# Output of a DFT surrogate for real and hypothetical materials (not simulated directly)

crystalline MoWC₂ electrode on amorphous ZrO₂, with 7 interfacial O atoms per nm²
functional: ML-r2SCAN meta-GGA
remark: a learned potential made the glass
unrelaxed work of separation: 2.77 J/m²

crystalline IrMo electrode on amorphous ZrO₂
functional: ML-r2SCAN meta-GGA
remark: a learned potential made the glass
unrelaxed work of separation: 2.99 J/m²